Neural-network predictions for possibly hypothetical materials (not simulated directly).

Calculations on cubic Pt2Sc2O7 (Fd-3m, No. 227) with ML-r²SCAN+SOC yield a valence spin splitting of 0.0 meV.